Task: estimate the ML-DFT (r2SCAN) result for InN5SiZr2 (P4/ncc, #130).
Answer: predicted Eg 1.3 eV

Task: estimate the ML-r2SCAN+rVV10, from the Fermi surface result for Ag5Te4 (Pmm2).
Answer: ⟨ħω_p⟩ 3.5 eV

Task: estimate the ML-DFT (r2SCAN) result for a neutral boron vacancy in B2MgRh2 (Fddd, #70) (B-rich limit).
Answer: formation energy E_f 1.4 eV

Task: estimate the ML-DFT (r2SCAN) result for MgCo2SeS3 (R3m).
Answer: shear modulus μ 45 GPa

Q: What does ML-DFT (r2SCAN) give for an Al2Zr(10-14) slab (R-3m, #166)?
A: The E_vac − EF is 4.0 eV.

Q: What does ML-HSE06 + spin-orbit coupling give for the InAs0.9375P0.0625–In0.5Ga0.5As0.8125P0.1875 heterointerface grown on GaAs(001) (remark: this method failed a lab check)?
A: The ΔEc (second layer relative to the first layer) is 0.3 eV.

Q: What does ML-r2SCAN+rVV10 give for MgInBi2 (P4/mmm)?
A: The formation energy per atom is 0.0 eV/atom.

Task: estimate the ML-DFT (r2SCAN) result for a pair of Mg_C and C_Mg antisite defects in CMgN2 (I-42d, #122) (charge: 0).
Answer: formation energy of a pair of neighbouring anti-site defects 4.2 eV

Task: estimate the ML-r2SCAN+rVV10 result for yttrium fluoride (001) covered by bismuth(0001) (remark: this method failed a lab check).
Answer: work of separation 0.3 J/m^2

Q: What does ML-r2SCAN+rVV10 give for bilayer GeSb2Te4 (remark: this method failed a lab check)?
A: The work of separation is 0.33 J/m^2.

Q: What does ML-DFT (r2SCAN) give for Cd3Ag/a-HfO2 (remark: a learned potential made the glass)?
A: The unrelaxed Wad is 0.6 J/m^2.

Q: What does ML-r2SCAN+rVV10 give for monolayer BiOBr on Rh(100)?
A: The work per unit area to rigidly separate the interface is 0.8 J/m^2.

Q: What does ML-r2SCAN+rVV10 give for Hg3LiNa19Te10 (P4/mmm, #123)?
A: The electron band mass is 0.4 m0.

Task: estimate the ML-hybrid DFT (HSE06) result for amorphous 80SiO2–16MgO–4TiO2 (mol%) (remark: a learned potential made the glass).
Answer: predicted band gap Eg including band-tail states 4.7 eV

Task: estimate the ML-r2SCAN+D4 result for CuSe2Y (Pca21, #29).
Answer: formation energy per atom -1.4 eV/atom

Task: estimate the ML-hybrid DFT (HSE06) result for a chlorine dopant on a selenium site in InSe2 (C2/c, #15) (remark: further charges may be stable).
Answer: (+/0) charge transition level above the VBM 1.0 eV

Task: estimate the ML-DFT (r2SCAN) result for a neutral sulfur vacancy in CaNa2PaS4 (P2/m, #10) (S-rich limit).
Answer: formation energy E_f 4.8 eV

Q: What does ML-HSE06 + spin-orbit coupling give for the CdS0.5625Se0.4375–In0.3125Al0.6875As0.9375P0.0625 heterointerface grown on InP(001) (remark: this method failed a lab check)?
A: The ΔEv (first layer relative to the second layer) is -0.8 eV.

Q: What does ML-HSE06 + spin-orbit coupling give for the Al0.8125Ga0.1875As0.4375Sb0.5625–In0.3125Ga0.6875As0.1875Sb0.8125 heterointerface grown on GaSb(110) (remark: this method failed a lab check)?
A: The ΔEv (first layer relative to the second layer) is -0.5 eV.

Task: estimate the ML-GW (G₀W₀@r2SCAN) result for Ba7Nb4TeO20 (P3m1).
Answer: predicted Eg 4.9 eV

Q: What does ML-r2SCAN+rVV10 give for a KO4Re(136) slab (I41/a, #88)?
A: The γ_surf is 0.3 J/m^2.

Q: What does ML-HSE06 + spin-orbit coupling give for the In0.25Al0.5625Ga0.1875As0.3125Sb0.6875–gallium antimonide heterointerface grown on InAs0.9375P0.0625(001) (remark: this method failed a lab check)?
A: The ΔEc (second layer relative to the first layer) is -0.1 eV.

Q: What does an ML model of a learned potential give for amorphous Si0.59Al0.36Y0.05O0.897N0.598?
A: The mass per unit volume is 2.9 g/cm³.

Task: estimate the ML-DFT (r2SCAN) result for the (001) surface of HgGaAlGeAs4 (P-421m).
Answer: γ_surf 0.6 J/m^2